ML-DFT (r2SCAN) predicts that intermetallic Pd12CuIn3 [P-43m, cubic] has an estimated band-gap energy of 0.00 eV.